Machine-learning estimates, not calculations

bcc W(100) grown on hexagonal Ti5Si3(10-10); ML-predicted r2SCAN+rVV10; W_sep: 5.1 J m⁻²
monoclinic Ni5Ge3(110) grown on hcp Lu(10-11); ML-predicted r2SCAN+rVV10; W_sep: 3.7 J m⁻²
Ag(111) bonded to NbB(111); ML-predicted r2SCAN+rVV10 (remark: this method has passed no lab check, and failed one on pairs that react); W_sep: 2.5 J m⁻²
tetragonal MoO2(001) grown on CsCl-type TbZn(110); ML-predicted r2SCAN+rVV10; W_sep: 3.2 J m⁻²
A15 Nb3Au(110) grown on tetragonal HgCdTe2(100) [zincblende (110)]; ML-predicted r2SCAN+rVV10 (remark: this method failed a lab check: work of separation); W_sep: 2.4 J m⁻²
orthorhombic Zr2Se(110) grown on fcc Pb(100); ML-predicted r2SCAN+rVV10; W_sep: 2.1 J m⁻²
L12 NbRh3(100) grown on tetragonal NbPd3(001); ML-predicted r2SCAN+rVV10; W_sep: 6.3 J m⁻²
I41/a CaZnF4(101) on I-42d CuAlS2(101); ML-predicted r2SCAN+rVV10; W_sep: 1.3 J m⁻²
fcc Al(110) grown on cubic YPt3(100); ML-predicted r2SCAN+rVV10; W_sep: 4.6 J m⁻²
monoclinic Cu2SiSe3(010) grown on orthorhombic Gd3NbO7(111); ML-predicted r2SCAN+rVV10; W_sep: 1.2 J m⁻²
hexagonal VB2(10-11) grown on cubic LiBr(100); ML-predicted r2SCAN+rVV10 (remark: this method failed a lab check: work of separation); W_sep: 0.5 J m⁻²
L12 CuAu3(110) grown on hexagonal V2AlC(0001); ML-predicted r2SCAN+rVV10; W_sep: 3.9 J m⁻²